Values estimated by a neural network for known or invented materials (not calculations)

With ML-DFT (r2SCAN), we obtain for In4P2O11 in P21/c an effective hole mass of 9 m₀.

Calculations on Al0.8125Ga0.1875P/MgSe on Hg0.375Mg0.625S(110) with ML-HSE06 with spin–orbit coupling (remark: this method failed a lab check) yield an electron barrier from the first layer into the second layer of 0.5 eV.

With ML-DFT (r2SCAN), we obtain for V_{C}⁰ in trigonal Sc2Zr3C4 in P-3m1 (C-rich) an E_form of 1.2 eV.

With ML-r2SCAN+U, we obtain for tetragonal FeAsO4 in I4_1md a low-frequency dielectric constant of 24.

With ML-r2SCAN+rVV10, we obtain for monoclinic NaHfSc3O7 in C2/m an effective hole mass of 3.0 m₀.

With ML-r2SCAN+D3, we obtain for amorphous Ge36Si6S32Se26 (remark: a learned potential made the glass) a formation energy of -0.3 eV/atom.

With ML-DFT (r2SCAN), we obtain for the Ti host with B solute at T = 500 K a grain-boundary segregation free energy ΔG_seg of -0.4 eV.

With ML-DFT (r2SCAN), we obtain for Ir3Cd on amorphous SiO2 (remark: a learned potential made the glass) an unrelaxed work of adhesion of 0.4 J/m^2.

Calculations on the interface between a-Ti0.6Sc0.4O1.31N0.33 and 4H-SiC with ML-r2SCAN with hybrid band edges (remark: a learned potential made the glass; this method failed a lab check) yield a conduction-edge offset (insulator relative to the semiconductor) of -0.6 eV.

With ML-DFT (r2SCAN), we obtain for V_{Y}⁰ in hexagonal TlYS2 in P6_3/mmc (Y-rich) an E_form of 8.3 eV.

Calculations on orthorhombic La5CoP2Rh2 in Pnma with ML-DFT (r2SCAN) yield a plasma frequency ωp of 1.7 eV.

Calculations on CdZnTe2(100) [zincblende (110)] on top of Bi4Si3O12(100) with ML-r2SCAN+rVV10 with HSE06 band edges yield a hole barrier from the film into the substrate of 2.4 eV.

Calculations on the interface of Na0.5K0.5TaO3 with NaNbO3, pseudomorphic on CaTi0.75Ge0.25O3(001) with an ML model of a dielectric-dependent hybrid with spin–orbit coupling (remark: this method failed a lab check) yield a hole barrier from the first layer into the second layer of 0.0 eV.

Calculations on the interface of β-In0.25Al0.75GaO3 with β-Al0.75In0.5Ga0.75O3, pseudomorphic on β-Al0.25In0.25Ga1.5O3(−201) with an ML model of a dielectric-dependent hybrid with spin–orbit coupling (remark: this method failed a lab check) yield an electron barrier from the first layer into the second layer of -0.2 eV.

Calculations on N_{O} in triclinic CaBi6V4O20 in P-1 with ML-r2SCAN with HSE06 band edges (remark: further charges may be stable) yield a donor level (+/0) above Ev of 1.0 eV.

Calculations on rhombohedral YbY2Mg2ScFe12 in R3m with ML-DFT (r2SCAN) yield a formation energy from the elements of 0.0 eV/atom.

Calculations on Ca0.5Pb0.5Zr0.5Hf0.5O3/KTaO3 on SrTiO3(001) with an ML model of a dielectric-dependent hybrid with spin–orbit coupling (remark: this method failed a lab check) yield a hole barrier from the first layer into the second layer of 1.3 eV.

With ML-hybrid DFT (HSE06), we obtain for trigonal Nb2InBr3O11 in P-3m1 an estimated band gap of 3.1 eV.

Calculations on the a-SiO2/a-HfO2 heterostructure with a ternary oxide interlayer of 75 cation% Ta and 25 cation% Ca with ML-DFT (r2SCAN) (remark: a learned potential made the glass; this method failed a lab check; the HfO2 is largely crystalline) yield a gate threshold voltage shift of -0.32 V.

Calculations on the interface between a-Hf0.8Al0.2S1.38N0.35 and 4H-SiC with ML-r2SCAN with hybrid band edges (remark: a learned potential made the glass; this method failed a lab check) yield a conduction-edge offset (insulator relative to the semiconductor) of 0.2 eV.

Calculations on V_{N}⁰ in orthorhombic YWN3 in Pna2_1 (N-rich) with ML-DFT (r2SCAN) yield an E_form of 2.1 eV.

With ML-HSE06 with spin–orbit coupling, we obtain for the interface of InSb0.1875As0.8125 with In0.25Al0.75As0.375Sb0.625, pseudomorphic on InAs(110) (remark: this method failed a lab check) a hole barrier from the first layer into the second layer of 0.1 eV.

Calculations on tetragonal DyZnPO in P4/nmm with ML-DFT (r2SCAN) yield a shear modulus G of 47 GPa.

With ML-DFT (r2SCAN), we obtain for orthorhombic Sr2Ta4Zn3SiGe(111) surface in Fmmm a work function φ of 3.3 eV.